Surrogate-model predictions

Formula	Method	Remark	Work of separation [J/m²]
Sb (0001) on top of molybdite-type MoO3 (100)	ML-estimated r²SCAN+rVV10	this method failed a lab check: a work of adhesion's change between two substrates	0.42
TiTc (110) (Pm-3m) on top of W2C (010) (Pbcn)	ML-estimated r²SCAN+rVV10	-	5.27
P63/mmc Ti2GaN(0001) on Fm-3m Ac(111)	ML-estimated r²SCAN+rVV10	-	2.6
Ir2Si (100) (Pnma) on top of TiSe (10-10) (P63/mmc)	ML-estimated r²SCAN+rVV10	-	3.24
P63/mmc Ru(0001) on R-3m CuInO2(11-20)	ML-estimated r²SCAN+rVV10	this method failed a lab check: work of separation	1.86
YGe (001) (Cmcm) on top of Ir (100) (Fm-3m)	ML-estimated r²SCAN+rVV10	-	4.09
TiRu (100) (Pm-3m) on top of Zr9S2 (001) (I41/amd)	ML-estimated r²SCAN+rVV10	-	5.28
YB2 (10-10) (P6/mmm) on top of Co2B (101) (I4/mcm)	ML-estimated r²SCAN+rVV10	-	5.74
Pnma NiSi(111) on P63/mmc Zr2N2S(0001)	ML-estimated r²SCAN+rVV10	this method failed a lab check: work of separation	2.14
I-42d SiO2(001) on Pnnm OsP2(010)	ML-estimated r²SCAN+rVV10	-	1.67
ThTe (110) (Pm-3m) on top of Bi2MgO6 (110) (P42/mnm)	ML-estimated r²SCAN+rVV10	this method failed a lab check: work of separation	7.13
Pm-3m LaB6(111) on P63/mmc La(0001)	ML-estimated r²SCAN+rVV10	-	2.21
KNO3 (11-20) (R3m) on top of SrMg2Bi2 (0001) (P-3m1)	ML-estimated r²SCAN+rVV10	-	0.52
Ti3O (0001) (P-31c) on top of BaPd (010) (Cmcm)	ML-estimated r²SCAN+rVV10	-	2.11
Au (001) on top of Ta-terminated ε-Fe2N-type Ta2N (0001)	ML-estimated r²SCAN+rVV10	this method has passed no lab check, and failed one on pairs that react	4.51
I4/mmm MoSi2(001) on I4/mmm Ca4As2O(001)	ML-estimated r²SCAN+rVV10	this method failed a lab check: work of separation	1.19
P21/m NbSe3(10-1) on C2/c Ta2O5(110)	ML-estimated r²SCAN+rVV10	this method failed a lab check: work of separation	0.38
C (0001) (P63/mmc) on top of As2Se3 (010) (P21/c)	ML-estimated r²SCAN+rVV10	this method failed a lab check: work of separation	0.25
YCu5 (0001) (P6/mmm) on top of Ra (110) (Im-3m)	ML-estimated r²SCAN+rVV10	-	1.65
ZnAl2Te4 (100) (I-4) on top of GaP (100) (F-43m)	ML-estimated r²SCAN+rVV10	-	1.68
LaTaO4 (001) (P21/c) on top of AlN (11-20) (P63mc)	ML-estimated r²SCAN+rVV10	-	1.46
V6C5 (0001) (P3112) on top of TaS2 (0001) (P63/mmc)	ML-estimated r²SCAN+rVV10	-	1.54
Pnma CoB(110) on P6/mmm AlB2(10-12)	ML-estimated r²SCAN+rVV10	-	4.08
FeNi3 (111) (Pm-3m) on top of Na (110) (Im-3m)	ML-estimated r²SCAN+rVV10	-	1.58
Pm-3m ScRh3(111) on P6/mmm LaGa2(0001)	ML-estimated r²SCAN+rVV10	-	3.52
TiSb2 (112) (I4/mcm) on top of TaSe3 (001) (P21/m)	ML-estimated r²SCAN+rVV10	-	0.66
MoO2 (100) (P42/mnm) on top of ZrTe2 (0001) (P-3m1)	ML-estimated r²SCAN+rVV10	-	0.24
Mo2C (101) (Pbcn) on top of TiH2 (101) (I4/mmm)	ML-estimated r²SCAN+rVV10	-	3.1
Nb2B3 (010) (Cmcm) on top of YNbO4 (22-1) (C2/c)	ML-estimated r²SCAN+rVV10	this method failed a lab check: work of separation	2
P63/mmc CuS(0001) on P63/mmc MgMoN2(0001)	ML-estimated r²SCAN+rVV10	this method failed a lab check: work of separation	2.24
Ca2Pt3O8 (0001) (R-3m) on top of NaO (0001) (P-62m)	ML-estimated r²SCAN+rVV10	-	1.34
Co2MnAl (111) (Fm-3m) on top of Cu (110) (Fm-3m)	ML-estimated r²SCAN+rVV10	-	3.8